# Estimates from a network trained on simulations for known or invented materials

At the ML-r²SCAN+rVV10 level, single-layer MoSi2N4/antimony(0001) shows a work per unit area to rigidly separate the interface of 0.24 J/m2.

At the ML-DFT-HSE06 level, ThMgTe3 (space group Cmcm) shows a predicted band-gap energy of 0.86 eV.